These calculated values have been blurred a little, so none is exact

Al on Zr's site next to N on O's site in HfZrO4 (Pc) (an ordered alloy) was studied in approximate hybrid DFT (HSE06), where its complex binding energy (> 0 is attractive) for neutral pair from neutral constituents equals 1.69 eV.

Within approximate hybrid DFT (HSE06), substitutional Y on the Hf site neighboring an O vacancy in hafnium oxide (Pca21) is found to have a complex binding energy (> 0 is attractive) for Y_{Hf}⁻ + V_{O}⁺ -> (Y_{Hf}-V_{O})⁰ of 0.67 eV.

C on N's site next to O on N's site in wurtzite AlN (P63mc) was studied in approximate hybrid DFT (HSE06), where its complex binding energy (> 0 is attractive) for C_{N}⁺ + O_{N}⁺ -> (C_{N}-O_{N})²⁺ equals -0.54 eV.

Within approximate hybrid DFT (HSE06), substitutional Ge on the Si site neighboring substitutional P on the Si site in alpha-quartz silica (P3221) (remark: the host may rearrange around Ge_Si–P_Si(-1)) is found to have a transition level ε(−/+) measured down from the CBM of 1.83 eV.

Within approximate hybrid DFT (HSE06), substitutional P on the C site neighboring a C vacancy in 4H-silicon carbide (P63mc) is found to have a transition level ε(−/+) measured from the VBM of 1.89 eV.

Within approximate hybrid DFT (HSE06), substitutional N on the O site neighboring an O vacancy in rhombohedral lanthanum aluminate (remark: N_O–v_O(+5) may not be converged) is found to have a complex binding energy (> 0 is attractive) for N_{O}³⁺ + V_{O}²⁺ -> (N_{O}-V_{O})⁵⁺ of -0.65 eV.